# Machine-learning estimates

[ML-r2SCAN meta-GGA] Nb3GaCN in P-3m1, trigonal: bulk modulus K = 222 GPa
[ML-r2SCAN meta-GGA] Nb3Fe6Rh23W2 in P-3m1, trigonal: E_form = -0.30 eV atom⁻¹
[ML-HSE06 on a learned potential's paths] NiZn2TeO6 in C2/c, monoclinic, Ni vacancy migration, ion charge: 2, path: the easiest: migration energy ΔEm = 1.84 eV
[ML-DFT (PBEsol)] YSi3(130) surface in Cmcm, orthorhombic: vacuum work function = 3.94 eV
[ML-r2SCAN+rVV10] amorphous In70Ge16Al14 oxide (remark: a learned potential made the glass): material density = 6.08 g/cm³
[ML-r2SCAN meta-GGA] SrCaN2 in C2/m: E_form = -0.78 eV atom⁻¹
[ML-HSE06 + SOC] InGaP (In fraction 0.4375)/SiGe (Ge fraction 0.75), (110) orientation, at the in-plane lattice constant of GaAs (remark: this method failed a lab check): conduction band step from the first layer to the second layer = -0.25 eV
[ML-HSE06 hybrid DFT] ZnW2O6 in P42/mnm, tetragonal: predicted bandgap = 1.79 eV
[ML-r2SCAN with HSE06 band edges] Zn2AlSbSe2 in C222, orthorhombic, antisite Se on the Sb sublattice, in the growth that favours it most (remark: further charges may be stable): E_form (EF at midgap) = 0.41 eV
[ML-r2SCAN meta-GGA] Na2CdSi4Ag2HgS12 in P21/m, monoclinic: shear elastic modulus = 13.4 GPa
[ML-r2SCAN with HSE06's shift] amorphous gallium-tellurium-selenium (23 at.% Ga, 65 at.% Te and 12 at.% Se) (remark: a learned potential made the glass; this method failed a lab check): predicted optical band gap (Tauc) = 0.71 eV
[ML-r2SCAN+rVV10 with HSE06 band edges] aluminum antimonide in P63mc, hexagonal, Ti atom occupying an Al lattice site (remark: further charges may be stable): transition level ε(+1/0) measured from the VBM = 0.21 eV
[ML-r2SCAN meta-GGA] Sr2NpO5(OH) in P1: predicted bandgap = 1.45 eV
[ML-r2SCAN meta-GGA] manganese in I-43m, cubic, dilute limit of P doping: heat of solution ΔH_sol from the pure element = -1.06 eV
[ML-r2SCAN+rVV10] CsCd2Cl5 in Cmcm, orthorhombic: electron effective mass m* = 0.43 m_e
[ML-r2SCAN+U] Nd8Cr7OsO24 in P-1 (remark: without LO-TO splitting): highest phonon wavenumber at q = 0 (without LO–TO splitting) = 714 cm-1
[ML-r2SCAN meta-GGA] LaIr5/GaSb(001): specific interfacial energy = -0.56 J/m²
[ML-r2SCAN meta-GGA] MgTaAg in P4/nmm, tetragonal: bulk modulus K = 94 GPa
[ML-r2SCAN meta-GGA] SrCa2O3 in P1, triclinic: E_form = -3.08 eV atom⁻¹
[ML-r2SCAN+U] Bi2O3 in P-421c, O and Bi on each other's sites, charge: 0: ΔE for site exchange of a nearby atom pair = 5.41 eV
[ML-r2SCAN+rVV10] La3In8Se6S12 in Immm, orthorhombic: predicted bandgap = 0.00 eV
[ML-r2SCAN meta-GGA] BeAl2GeN4(100) surface in I-4, tetragonal: hydrogen adsorption energy calculated with the r²SCAN functional = -1.85 eV
[ML-r2SCAN+rVV10] MgCaTe2 in P2/m, monoclinic (remark: without LO-TO splitting): highest phonon wavenumber at q = 0 (without LO–TO splitting) = 270 cm-1
[ML-r2SCAN+rVV10] Ir(001) on Ta2Si(112) (CuAl2 structure) (remark: this method failed a lab check): work of separation (WoS) = 5.75 J/m²
[ML-r2SCAN meta-GGA] Mo3Sc on amorphous Al2O3 with 4.5 O/nm² between them (remark: a learned potential made the glass): unrelaxed work of adhesion = 2.92 J/m²
[ML-r2SCAN+rVV10] Li2SrSe2 in P-3m1, trigonal, (Sr_Se + Se_Sr) defect complex, charge: 0: ΔE for site exchange of a nearby atom pair = 8.92 eV
[ML-r2SCAN meta-GGA] cadmium gallate(012) surface in P21/c, monoclinic, from the bulk band edges: IP = 7.48 eV
[ML-r2SCAN meta-GGA] amorphous Ta18.2Si14.3O54.7N12.8 (remark: a learned potential made the glass): predicted energy gap including band tails = 2.73 eV
[ML-r2SCAN+rVV10] ErScS3(100) surface in Pnma, orthorhombic, from the bulk band edges (remark: 4f levels left out): IP = 6.22 eV
[ML-r2SCAN meta-GGA] Sb2Ba2O7 in Fd-3m (remark: without LO-TO splitting): highest phonon wavenumber at q = 0 (without LO–TO splitting) = 713 cm-1
[an ML model of a dielectric-dependent hybrid + SOC] Ba0.5Pb0.5HfO3/CaSnO3, (001) orientation, at the in-plane lattice constant of KSbO3 (remark: this method failed a lab check): valence band step from the second layer to the first layer = 1.32 eV
[ML-r2SCAN meta-GGA] calcium ferrite-type strontium scandate: clamped-ion dielectric permittivity ε(∞) = 4.18